Surrogate-model predictions

Q: What does ML-predicted r²SCAN+rVV10 give for cubic Sc3InN(110) grown on cubic CdTe(110) (remark: this method failed a lab check: work of separation)?
A: The work of separation is 1.83 J/m².